Task: estimate the ML-r²SCAN result for AlPd3In2 (space group No. 65).
Answer: plasma energy ħω_p 6.8 eV